Rough figures, taken from calculations and perturbed at random

approximate hybrid DFT (HSE06) predicts that a F substitutional on O (F_O) in baddeleyite-type HfO2 has a (0/-1) acceptor level above the valence band of 6.21 eV.

approximate hybrid DFT (HSE06) predicts that the S–N complex (S_C–N_C) in 4H-SiC (remark: at or just beyond a band edge in HSE06) has a (0/-1) acceptor level below the conduction band of 0 eV.